# Estimates from a network trained on simulations for real and hypothetical materials (not simulated directly)

compound, space group, functional, conduction band spin splitting parameter αc [eV Å]
CsScS2, C2/c, ML-r²SCAN with spin–orbit coupling, 0.0000